Machine-learning estimates for real and hypothetical materials.

Q: What does ML-HSE06 + SOC give for Si0.0625Ge0.9375/Ge on Si(001) (remark: this method failed a lab check)?
A: The valence band lineup (Si$_{0.0625}$Ge$_{0.9375}$ measured from Ge) is -0.1 eV.